Surrogate-model predictions

{"formula": "cubic Ag(111) deposited on rhombohedral CaCO3(0001)", "xc": "estimated r2SCAN+rVV10", "remark": "this method failed a lab check: work of separation", "work of separation (WoS) [J/m^2]": 0.47}
{"formula": "tetragonal TaNi2(112) deposited on cubic LiCl(100)", "xc": "estimated r2SCAN+rVV10", "remark": "this method failed a lab check: work of separation", "work of separation (WoS) [J/m^2]": 0.63}
{"formula": "Pnma Ir3Si4(100) on P4/mmm FeNi(100)", "xc": "estimated r2SCAN+rVV10", "work of separation (WoS) [J/m^2]": 4.2}
{"formula": "trigonal CaI2(0001) deposited on cubic CuBr(110)", "xc": "estimated r2SCAN+rVV10", "work of separation (WoS) [J/m^2]": 0.17}
{"formula": "cubic Cs(110) deposited on cubic PtIn2(111)", "xc": "estimated r2SCAN+rVV10", "work of separation (WoS) [J/m^2]": 0.76}
{"formula": "rhombohedral NaN3(11-20) deposited on cubic BN(110)", "xc": "estimated r2SCAN+rVV10", "work of separation (WoS) [J/m^2]": 0.6}
{"formula": "cubic LaMg3(100) deposited on cubic PbS(100)", "xc": "estimated r2SCAN+rVV10", "remark": "this method failed a lab check: work of separation", "work of separation (WoS) [J/m^2]": 1.68}
{"formula": "cubic TiC(100) deposited on cubic TbTe(100)", "xc": "estimated r2SCAN+rVV10", "work of separation (WoS) [J/m^2]": 1.25}